Estimated by a model fitted to DFT

film of Nb2AlC(0001) (P63/mmc) on KHoS2(0001) (R-3m)
functional: estimated r²SCAN+rVV10
remark: this method failed a lab check: work of separation
W_sep: 0.42 J m-2